## amorphous (Ta2O5)0.86(Y2O3)0.1(Al2O3)0.04
ML-r²SCAN+rVV10 results
remark: a learned potential made the glass
mass per unit volume: 7.27 g/cm³